compound  space group  system  method  remark  transition level above valence band (+1/0) [eV]
LiAlS₂  I4̄2d  antisite aluminum on the sulfur sublattice  ML-HSE06  further charges may be stable  2.81
Sc3InS6  C2/c  Zr on Sc's site  ML-r2SCAN with HSE06 band edges  further charges may be stable  2.07
HgCdZn2S4  I-42m  S vacancy  ML-r2SCAN+rVV10 with HSE06 band edges  further charges may be stable  1.04
Mg₄ZnO₅  C2/m  lithium on the magnesium site  ML-DD-RSH-CAM  further charges may be stable  0.94
Li₃Ag₃SnWS₈  Ama2  thulium on the silver site  ML-r2SCAN with HSE06 band edges  further charges may be stable; 4f levels left out  1.35
Ag2CdSiTe3Se  Cm  P on Si's site  ML-HSE06  further charges may be stable  0.75
Y(HTeO3)(TeO3)  Cc  O vacancy  ML-DD-RSH-CAM  further charges may be stable  3.01
CuMgTiO₄  Cmcm  aluminum on the magnesium site  ML-DD-RSH-CAM  further charges may be stable  3.65
lisiguangite (BiCuPtS₃)  -  magnesium on the copper site  ML-r2SCAN with HSE06 band edges  further charges may be stable  1.28
MgSi₂O₂(PO₄)₂  P2₁/c  tungsten on the oxygen site  ML-HSE06  further charges may be stable  3.78
MgHgSe₂  P3m1  antisite mercury on the selenium sublattice  ML-DD-RSH-CAM  further charges may be stable  1.53
LiBO₂  I4̄2d  manganese on the lithium site  ML-r2SCAN with HSE06 band edges  further charges may be stable  7.14
InAlN₂  I4̄2d  interstitial nitrogen  ML-HSE06  further charges may be stable  2.03
MoTe₂  R3m  barium on the molybdenum site  ML-HSE06  further charges may be stable  0.25
In₂TeS₂  Cc  indium vacancy  ML-HSE06  further charges may be stable  0.67
Zr₇TiO₁₆  P1  niobium on the zirconium site  ML-r2SCAN with HSE06 band edges  further charges may be stable  3.84
Bi₃SbSe₆  P2₁/m  antisite bismuth on the selenium sublattice  ML-r2SCAN with HSE06 band edges  further charges may be stable  0.45
MgSiAs₂  P4̄2c  arsenic vacancy  ML-HSE06  further charges may be stable  0.58
VNb₃O₈  P2₁/c  interstitial niobium  ML-HSE06  further charges may be stable  0.92
In2AlSb3  I-4m2  Sb on In's site  ML-HSE06  further charges may be stable  0.66
Cs₃Hg₂F₇  I4/mmm  oxygen on the fluorine site  ML-HSE06  further charges may be stable  0.48
SnF₄  I4/mmm  hydrogen interstitial  ML-DD-RSH-CAM  further charges may be stable  7.52
AlAs  P63mc  As on Al's site  ML-HSE06  further charges may be stable  0.96
Ca2LaSbO6  Pc  W on Sb's site  ML-HSE06  further charges may be stable  3.93